At the ML-HSE level, amorphous Si62La38 oxide (remark: a learned potential made the glass) shows an estimated energy gap including band tails of 5.8 eV.
At the ML-r²SCAN level, amorphous SiO2–SrO–TiO2–Al2O3 (68.4 mol% SiO2, 23.5 mol% SrO, 6.1 mol% TiO2, 2 mol% Al2O3) (remark: a learned potential made the glass) shows an estimated energy gap including band tails of 3.5 eV.
According to ML-HSE, amorphous Ge13Si3Te84 (remark: a learned potential made the glass) has an estimated band gap excluding tail states of 1.2 eV.
According to ML-HSE, amorphous Ge32Si13S55 (remark: a learned potential made the glass) has an estimated band gap excluding tail states of 2.5 eV.
At the ML-r²SCAN level, amorphous Si0.77La0.23O1.62N0.18 (remark: a learned potential made the glass) shows an estimated energy gap including band tails of 3.8 eV.
According to ML-r²SCAN+D3, amorphous Se91Ge6Si3 (remark: a learned potential made the glass) has an estimated band gap excluding tail states of 1.7 eV.
At the ML-HSE level, amorphous Y2O3–SiO2 (53.8 mol% Y2O3, 46.2 mol% SiO2) (remark: a learned potential made the glass) shows an estimated energy gap including band tails of 5.4 eV.
According to ML-r²SCAN+D3, amorphous Te46As31S16Si7 (remark: a learned potential made the glass) has an estimated band gap excluding tail states of 1.2 eV.
According to ML-HSE, amorphous Ta2O5–SiO2 (35.1 mol% Ta2O5, 64.9 mol% SiO2) (remark: a learned potential made the glass) has an estimated energy gap including band tails of 5.0 eV.
At the ML-HSE level, amorphous As74Sr18V8 oxide (remark: a learned potential made the glass) shows an estimated energy gap including band tails of 4.3 eV.
According to ML-r²SCAN+D3, amorphous S65As20Si11Ge4 (remark: a learned potential made the glass) has an estimated band gap excluding tail states of 2.4 eV.
At the ML-HSE level, amorphous Al0.52Si0.48O0.87N0.58 (remark: a learned potential made the glass) shows an estimated energy gap including band tails of 4.3 eV.
At the ML-r²SCAN level, amorphous SiO2–MgO–Ta2O5 (52 mol% SiO2, 35 mol% MgO, 13 mol% Ta2O5) (remark: a learned potential made the glass) shows an estimated energy gap including band tails of 4.0 eV.
At the ML-HSE level, amorphous Ta0.51Si0.38La0.11O1.63N0.38 (remark: a learned potential made the glass) shows an estimated energy gap including band tails of 3.8 eV.
At the ML-r²SCAN+D3 level, amorphous Te57Sb31As12 (remark: a learned potential made the glass) shows an estimated band gap excluding tail states of 0.9 eV.
At the ML-HSE level, amorphous Ge49Se35Si16 (remark: a learned potential made the glass) shows an estimated band gap excluding tail states of 1.7 eV.